Estimated by a model fitted to DFT

| crystal | space group | system | method | remark | result |
|---|---|---|---|---|---|
| diamond (C) | - | Au–Se complex (Au_C–Se_C) | ML-estimated hybrid DFT (HSE06) | shallow levels aren't counted | trap level Et − Ev (+/0) 2.03 eV |
| zincblende ZnS | - | vacancy–Mn complex (Va_Zn–Mnᵢ) | estimated hybrid DFT (HSE06) | - | binding energy Eb (neutral pair from neutral constituents, positive means attraction) 4.89 eV |
| diamond cubic Si | Fd-3m | Au on Si's site next to Pd on Si's site | ML-predicted hybrid DFT (HSE06) | shallow levels aren't counted | acceptor ionization energy (0/-) 0.6 eV |
| HfO2 | Pca21 | In migration by the vacancy mechanism, polar orthorhombic, on Hf's site, paired with a vacancy of Hf, charge -5 | surrogate DFT (r2SCAN) | - | migration barrier 2.42 eV |
| low quartz (SiO₂) | - | C–P complex (C_O–P_O) | ML-predicted hybrid DFT (HSE06) | - | binding energy Eb (neutral pair from neutral constituents, positive means attraction) 3.02 eV |
| wurtzite ZnO | - | Mg–P complex (Mg_Zn–P_Zn) | ML-estimated hybrid DFT (HSE06) | shallow levels aren't counted | trap level Et − Ev (3+/+) 1.74 eV |
| beta-Si₃N₄ | P6₃/m | C–Sb complex (C_N–Sb_Si) | ML-predicted hybrid DFT (HSE06) | - | binding energy Eb (C_N• + Sb_Si• ⇌ (C_N-Sb_Si)••, positive means attraction) -0.34 eV |
| diamond-cubic Ge | Fd-3m | interstitial N next to interstitial O | ML-hybrid DFT (HSE06) | - | binding energy Eb (neutral pair from neutral constituents, positive means attraction) 1.01 eV |
| Ga1 P1 | F-43m | diffusion of the Ca_Ga-Va_Ga complex, zinc-blende, q=-4 | surrogate DFT (r2SCAN) | - | migration barrier 2.23 eV |
| ordered Hf₀.₅Zr₀.₅O₂ | Pc | C–K complex (C_Zr–Kᵢ), an ordered alloy | ML-hybrid DFT (HSE06) | - | binding energy Eb (C_Zr• + Kᵢ• ⇌ (C_Zr-Kᵢ)••, positive means attraction) 0.97 eV |
| SnO2 | P42/mnm | S migration by the interstitial mechanism, rutile, charge 0 | ML-predicted DFT (r2SCAN) | - | migration barrier 0.75 eV |
| anatase TiO₂ | - | Cu–Nb complex (Cu_Ti–Nb_Ti) | ML-hybrid DFT (HSE06) | - | binding energy Eb (neutral pair from neutral constituents, positive means attraction) 2.9 eV |
| bixbyite In2O3 | Ia-3 | La on In's site next to Si on In's site | estimated hybrid DFT (HSE06) | - | binding energy Eb (EF = Ev + Eg/2, positive means attraction) 0.39 eV |
| 3C-SiC | - | F–Cl complex (F_C–Clᵢ) | surrogate hybrid DFT (HSE06) | - | binding energy Eb (neutral pair from neutral constituents, positive means attraction) 3.29 eV |
| zincblende GaSb | - | N–vacancy complex (N_Sb–Va_Ga) | ML-predicted hybrid DFT (HSE06) | - | binding energy Eb (N_Sb× + Va_Ga′′′ ⇌ (N_Sb-Va_Ga)′′′, positive means attraction) 0.42 eV |
| tetragonal SrTiO₃ | - | Ag–N complex (Ag_Ti–Nᵢ) | ML-estimated hybrid DFT (HSE06) | - | binding energy Eb (neutral pair from neutral constituents, positive means attraction) 2.13 eV |
| wurtzite GaN | P63mc | Ca on Ga's site next to K on Ga's site | estimated hybrid DFT (HSE06) | - | binding energy Eb (Ca_Ga′ + K_Ga′ ⇌ (Ca_Ga-K_Ga)′′, positive means attraction) -0.07 eV |
| theta-Al₂O₃ | - | Sn–F complex (Sn_Al–Fᵢ) | ML-estimated hybrid DFT (HSE06) | - | binding energy Eb (neutral pair from neutral constituents, positive means attraction) 4.67 eV |
| Cu2 O1 | Pn-3m | P diffusing interstitially, cuprite, q=+5 | ML-hybrid DFT (HSE06) | - | migration barrier 1.71 eV |
| Se1 Zn1 | F-43m | Fe diffusing interstitially, zinc-blende, q=+3 | ML-predicted DFT (r2SCAN) | - | migration barrier 0.89 eV |
| O4 Si1 Zr1 | I4₁/amd | Ge–Sc complex (Ge_Si–Sc_Zr) | ML-hybrid DFT (HSE06) | - | binding energy Eb (neutral pair from neutral constituents, positive means attraction) 0.14 eV |
| Cd1 Te1 | F-43m | diffusion of the Be_Cd-Va_Cd complex, zinc-blende, q=-2 | ML-DFT (r2SCAN) | - | migration barrier 1.57 eV |
| cubic Y2O3 | Ia-3 | C on O's site next to Zn on Y's site | ML-hybrid DFT (HSE06) | - | binding energy Eb (neutral pair from neutral constituents, positive means attraction) 3.94 eV |
| rhombohedral perovskite LaAlO₃ | - | N–Si complex (N_O–Si_Al) | ML-hybrid DFT (HSE06) | - | binding energy Eb (N_O• + Si_Al• ⇌ (N_O-Si_Al)••, positive means attraction) 0.19 eV |